None of the values below was calculated or measured; each is a machine-learned estimate of what the named method would yield. Some random noise has been added.

The interface segregation energy that ML-predicted r2SCAN assigns to PtTe₂ on Si(110) with interstitial Mn at the interface (remark: an idealized interface) is -1.3 eV.
For a single H interstitial at the interface of Pd on Ge(001) (remark: an idealized interface), the segregation energy (dopant energy at the best interface site minus that inside the semiconductor) at the ML-predicted r2SCAN level of theory is -1.1 eV.
For a system consisting of the Au(111)/lithium niobate-type LiTaO₃(101̄0) stack with Mg at 6.4 atoms per nm² between the layers (remark: this method failed a lab check: a work of adhesion's change between two substrates), the ML-predicted r2SCAN+rVV10 work of separation after relaxation is about 1.6 J m-2.
For the cadmium-carbon pair (Cd_Si–C_i) in alpha-quartz silicon dioxide, the ML-predicted HSE06 binding energy of the complex (energy released on pairing) for neutral pair from neutral constituents is about 4.0 eV.
The complex binding energy (sum of the two neutral formation energies minus that of the neutral pair) obtained with ML-predicted HSE06 for Ca substituting for Mo and an adsorbed Hf atom side by side in ML MoS₂ is 1.8 eV.
ML-predicted r2SCAN | Ti-ended Mn5Si3-type Ti₅Si₃(0001) covered first with S at a dose of 4.2e14 cm^-2 and then with Co(0001) (remark: not checked against measurements) | relaxed separation energy per unit area | 2.67 J m-2
What does ML-predicted HSE06 give for the pair binding energy (positive if bound) for neutral defects of Mn on the La site adjacent to Cr at an interstitial site in hexagonal La2O3 (P-3m1, No. 164)? about 3.8 eV.
ML-predicted HSE06 puts the binding energy E_b (neutral defects, > 0 is attractive) for P on S's site next to Se on S's site in 2H-MoS2 (P63/mmc) at 0.3 eV.
According to ML-predicted r2SCAN, the segregation energy for an interstitial Ag atom at the plane of contact between TiPt₃ and Si(110) (remark: an idealized interface) equals -2.3 eV.
Property: relaxed film-substrate work of separation; system: the Ru(0001)/tugarinovite-type MoO₂(1̄01) stack with 9.9 atoms of Zr per square nanometre between the layers (remark: this method has passed no lab check, and failed one on pairs that react); ML-predicted r2SCAN+rVV10 value: 4.0 J m-2.
Checked the ML-predicted r2SCAN relaxed separation work for Si-ended 312 MAX-type Ti₃SiC₂(0001) coated with AgMg(110), with 7.8 atoms/nm² of N at the boundary (remark: not checked against measurements) and got 0.9 J m-2.
The table lists the ML-predicted HSE06 binding energy for neutral defects (energy released on pairing) for the complex formed by zirconium at a substitutional site and a gold interstitial in diamond-cubic germanium (Fd-3m, No. 227) as 2.58 eV.
Method: ML-predicted HSE06; property: interstitial detachment energy (cost of moving the added interstitial far from the cluster, all species neutral); structure: the dopant-decorated vacancy GaV in silicon-I with interstitial Ta attached; value: 2.9 eV.
With exchange and correlation described by ML-predicted HSE06, the binding energy Eb (neutral pair from neutral constituents, energy cost of separating the pair) for interstitial Na next to interstitial Nb in C (Fd-3m) is 4.4 eV.
Note that the ML-predicted r2SCAN relaxed separation energy per unit area for an interface holding a sheet density of 7.3e14 Ti atoms per cm² between Rh(001) and bixbyite-type Sc₂O₃(110) (remark: not checked against measurements) is 2.4 J m-2.
Question: For the vacancy-centred Sb3V cluster in diamond-cubic Ge (Fd-3m) after capturing a single Cr interstitial, what is the incremental binding energy (separate cluster and interstitial minus the combined complex, all neutral) in ML-predicted HSE06? Answer: 1.50 eV.
